In place of calculations or measurements, all entries below give a machine-learned model's estimate of what the named method would yield. Some random noise has been added.

Property: sequential binding energy (energy with which the preformed neutral cluster holds one further neutral interstitial); system: the vacancy-centred SnV cluster in diamond-cubic Ge after capturing the Ni_i defect; ML-predicted HSE06 value: 2.9 eV.
The relaxed work of adhesion that ML-predicted r2SCAN assigns to the Al3Sc(111)-on-TiSi2(001) (C49 type) interface carrying 13.4 atoms/nm² of chlorine (remark: not checked against measurements) is 0.2 J m-2.
For a film of In(101) on Al2O3(100) (β-gallia type) with phosphorus at a dose of 8.4e14 cm^-2 at the interface (remark: not checked against measurements), ML-predicted r2SCAN gives the relaxed work of separation (impurity left on the energetically preferred surface) as 0.1 J m-2.
The ML-predicted HSE06 value of the association energy (neutral defects, energy cost of separating the pair) for Ga on Zr's site next to Y on Hf's site in HfZrO4 (Pc, an ordered alloy) is 0.4 eV.
The ML-predicted HSE06 functional places the complex binding energy (neutral pair from neutral constituents, isolated defects minus complex) for a hafnium–phosphorus defect pair (Hfᵢ–P_Si) in zincblende Si₀.₅Ge₀.₅ (F-43m, chemically ordered alloy) at 0.4 eV.
Next is TiN(001) on SiO2(001) (α-cristobalite type) with sulfur at 0.60 monolayer coverage trapped beneath the film (remark: this method failed a lab check: a work of adhesion's change between two substrates), where ML-predicted r2SCAN+rVV10 puts the interfacial work of separation at 1.1 J m-2.
For an interface between YGe and SiGe(100) containing a substitutional magnesium atom (remark: an idealized interface), ML-predicted r2SCAN gives the interfacial segregation energy (energy at the preferred interface site, taking the semiconductor interior as zero) as about -0.8 eV.
ML-predicted HSE06 puts the E_bind (isolated defects minus complex) for neutral pair from neutral constituents for the hafnium interstitial paired with selenium replacing silicon in zinc-blende Si0.5Ge0.5 (an ordered alloy) at about 1.2 eV.
We consider the carbon interstitial at the Si(100) face beneath a layer of Cu3Se2 (remark: an idealized interface), for which the ML-predicted r2SCAN minimum segregation energy (interface minus semiconductor interior, at the most favourable site) is -1.00 eV.
Question: For BaO-terminated cubic perovskite-type BaTiO3(001) covered first with oxygen at a coverage of 0.58 ML and then with Ta(110) (remark: this method failed a lab check: a work of adhesion's change between two substrates), what is the relaxed work of adhesion in ML-predicted r2SCAN+rVV10? Answer: about 1.0 J m-2.
As for W(110) bonded to molybdenum disilicide-type MoSi2(101) with sulfur at 4.3 atoms per nm² in between (remark: this method has passed no lab check, and failed one on pairs that react), the relaxed separation work with ML-predicted r2SCAN+rVV10 comes out at 2.14 J m-2.
When a film of TiN(001) on ZrO2(210) (polar orthorhombic hafnia type) with chromium impurities at 7.8e14 cm⁻² at the interface (remark: not checked against measurements) is treated with ML-predicted r2SCAN, the work of separation (relaxed, with the impurity staying on whichever surface gives the lower energy) is 1.65 J m-2.
The segregation energy that ML-predicted r2SCAN assigns to the sulfur interstitial at the interface of Si(100) with an overlayer of Al2Ti2O7 (remark: an idealized interface; a learned potential made the glass) is -2.74 eV.
Going by ML-predicted HSE06, the total complex binding energy (summed formation energies of the neutral constituents minus that of the neutral cluster) for the Sn4V complex in Ge should be 2.3 eV.
